Values estimated by a neural network for real and hypothetical materials.

[ML-r2SCAN with HSE06 band edges] Mo₂C/F-terminated diamond(110) stack (remark: this method failed a lab check): Schottky barrier to the conduction band = 1.16 eV
[ML-r2SCAN with HSE06 band edges] V₃B₂/GaSb(110) stack (remark: this method failed a lab check): Schottky barrier to the conduction band = 0.27 eV
[ML-r2SCAN with HSE06 band edges] PdCu3 on 6H-SiC(0001) (remark: this method failed a lab check): Schottky barrier to the conduction band = 1.41 eV
[ML-r2SCAN with HSE06 band edges] LaGe/GaN(0001̄) stack (remark: this method failed a lab check): Schottky barrier to the conduction band = 1.09 eV
[ML-r2SCAN with HSE06 band edges] RhTe/AlN(0001̄) stack (remark: this method failed a lab check): Schottky barrier to the conduction band = 3.54 eV
[ML-r2SCAN with HSE06 band edges] YH₂/4H-SiC(0001) stack (remark: this method failed a lab check): Schottky barrier to the conduction band = 0.93 eV
[ML-r2SCAN with HSE06 band edges] VFe/diamond(111) stack (remark: this method failed a lab check): Schottky barrier to the conduction band = 3.97 eV
[ML-r2SCAN with HSE06 band edges] Ti₃Pd₅/diamond(100) stack (remark: this method failed a lab check): Schottky barrier to the conduction band = 3.93 eV